Task: estimate the ML-r2SCAN+rVV10 result for LiBi3SBr10 in P3m1, No. 156.
Answer: estimated bandgap 1.98 eV

Q: What does ML-r2SCAN+U give for Cu2NiO3 in Pmmn?
A: The estimated bandgap is 1.55 eV.

Task: estimate the ML-DFT-r2SCAN result for Mg11Al6Sn3As2Pd2 in R3m, No. 160.
Answer: estimated bandgap 0.00 eV

Q: What does ML-r2SCAN+rVV10 give for Nd2Te2BrClO6 in P21 (remark: 4f levels left out)?
A: The estimated bandgap is 3.60 eV.